| formula | space group | method | onset of direct absorption at 10 per μm [eV] |
|---|---|---|---|
| Pb1 Sr3 Te4 | #15 | ML-r²SCAN+rVV10 shifted to the HSE06 gap | 2.84 |
| Mn1 O8 Sc2 Te1 | #65 | ML-r²SCAN+U shifted to the HSE06 gap | 3.67 |
| Eu1 P1 Se4 Tl1 | #62 | ML-r²SCAN+rVV10 shifted to the HSE06 gap | 2.20 |
| Y2(HAsO3)Cl2 | Pnma | ML-r²SCAN+U shifted to the HSE06 gap | 5.79 |
| La1 Na1 O3 Pb1 | #11 | ML-r²SCAN+rVV10 shifted to the HSE06 gap | 3.97 |
| Br5 Hg2 Rb1 | #63 | ML-r²SCAN+U+rVV10 shifted to the HSE06 gap | 3.40 |
| Ba3Sb2S7 | C2/c | ML-r²SCAN shifted to the HSE06 gap + spin-orbit coupling | 3.11 |
| Ga1 O8 Se2 V1 | #14 | ML-r²SCAN shifted to the HSE06 gap | 4.49 |
| Cl3 F2 K2 Sb1 | #19 | ML-r²SCAN+U shifted to the HSE06 gap | 5.22 |
| B1 Gd1 Mg1 O4 | #62 | ML-r²SCAN shifted to the HSE06 gap | 7.01 |
| Ca1 Nb2 P2 S11 | #15 | ML-r²SCAN shifted to the HSE06 gap | 2.96 |
| Ge1 O4 Sn2 | #88 | ML-r²SCAN+U shifted to the HSE06 gap | 3.37 |